These calculated values have been blurred a little, so none is exact

| crystal | symmetry | system | theory | remark | result |
|---|---|---|---|---|---|
| SiC | No. 216 | diffusion of the Ge_Si-V_Si complex, 3C, singly negative, unpaired electrons: 3 | approximate r²SCAN | If the spin changes on the way, to 1 unpaired electrons, the barrier in r2SCAN could be as low as 3.52 eV; If the spin changes on the way, to 1 unpaired electrons, the barrier in HSE06 could be as low as 3.47 eV | 3D migration barrier 3.52 eV |
| monoclinic HfO₂ | - | complex of a Lu atom occupying a Hf lattice site and a Sr atom occupying a Hf lattice site | approximate HSE06 | the host may rearrange around Lu_Hf–Sr_Hf(0); the host may rearrange around Sr_Hf(+1) | pair binding energy (isolated defects minus complex) for Lu_Hf′ + Sr_Hf• → (Lu_Hf-Sr_Hf)× 0.66 eV |
| HfSiO4 | I41/amd | Co migration by the interstitial mechanism, zircon-type, charge +1, unpaired electrons: 2 | approximate r²SCAN | By the program's test, r2SCAN's top is a crossing of two electronic states, and not a smooth saddle | migration barrier E_m in the [0 0 1] direction 0.69 eV |
| MgO | No. 225 | diffusion of the F_O-V_O complex, rock-salt, singly positive | approximate r²SCAN | At the highest saddle the closed shell isn't the lowest electronic state | 3D migration barrier 4.14 eV |
| ZrHfO₄ | No. 7 | complex of an Al atom occupying a Hf lattice site and a La atom occupying a Zr lattice site, ordered alloy | approximate HSE06 | Al_Hf–La_Zr(0) can rearrange into a lower defect; the host may rearrange around Al_Hf–La_Zr(0); Al_Hf–La_Zr can rearrange into a lower defect | ε(0/2-) − E_v 1.51 eV |
| monoclinic ZrO₂ | No. 14 | complex of the Zr vacancy and an interstitial H atom | approximate HSE06 | the host may rearrange around v_Zr–H_i(+1); the host may rearrange around v_Zr(0); v_Zr can rearrange into a lower defect | pair binding energy (isolated defects minus complex) for Fermi level at the host's own trapped hole's level 0.92 eV |
| diamond cubic Si | - | complex of substitutional Bi and substitutional Se | approximate HSE06 | - | pair binding energy (isolated defects minus complex) for Bi_Si• + Se_Si× → (Bi_Si-Se_Si)• 0.81 eV |
| GaP | F-43m | Li migration by the interstitial mechanism, zinc-blende, charge +1 | approximate HSE06 | - | 3D migration barrier 0.08 eV |
| hexagonal La2O3 | P-3m1 | F on O's site next to Ge on La's site | approximate HSE06 | - | pair binding energy (isolated defects minus complex) for F_O• + Ge_La• → (F_O-Ge_La)•• 0.17 eV |
| W | No. 229 | diffusion of the Pd_W-V_W complex, bcc | approximate r²SCAN | - | 3D migration barrier 1.91 eV |
| α-quartz SiO₂ | No. 154 | complex of a Ga atom occupying a Si lattice site and a Ge atom occupying a Si lattice site | approximate HSE06 | - | pair binding energy (isolated defects minus complex) for Ga_Si× + Ge_Si× → (Ga_Si-Ge_Si)× 0.17 eV |
| wurtzite GaN | P63mc | C on Ga's site next to interstitial N | approximate HSE06 | - | pair binding energy (isolated defects minus complex) for n-type limit, E_F = E_c 3.64 eV |
| 2H-WSe₂ | - | complex of a P atom occupying a Se lattice site and an interstitial H atom | approximate HSE06 | - | pair binding energy (isolated defects minus complex) for E_F = E_v + E_g/2 1.55 eV |
| GeO₂ | No. 136 | diffusion of interstitial B, rutile, triply positive | approximate HSE06 | - | migration barrier E_m in the [0 0 1] direction 1.18 eV |
| Al2O3 | R-3c | Pt migration by the interstitial mechanism, corundum, charge 0 | approximate r²SCAN | r2SCAN's barrier changed by +0.32 eV from the smaller supercell to the larger, so it may not be converged in the cell's size | 3D migration barrier 0.96 eV |
| Ir | No. 225 | diffusion of the Mn_Ir-V_Ir complex, fcc | approximate r²SCAN | - | 3D migration barrier 2.39 eV |